Surrogate-model predictions for materials that may not exist (not calculations)

Al$_{3}$Sc(111)/SiO$_{2}$(100) (rutile structure) stack by ML-r2SCAN+rVV10 with HSE06 band edges => electron barrier height 2.45 eV
Ir(111)/Ca-terminated CaTiO$_{3}$(010) (orthorhombic perovskite type) stack by ML-r2SCAN+rVV10 with HSE06 band edges => electron barrier height 1.48 eV
Cr(110) on KCl(110) (rock salt structure) by ML-r2SCAN+rVV10 with HSE06 band edges => electron barrier height 1.65 eV
Cu$_{3}$Au(111)/K-terminated KMgF$_{3}$(001) (cubic perovskite type) stack by ML-r2SCAN+rVV10 with HSE06 band edges => electron barrier height 5.72 eV